ML-r2SCAN+rVV10 gives a Ga(010)/WO3(010) stack (remark: this method failed a lab check) a work of separation of 0.8 J/m².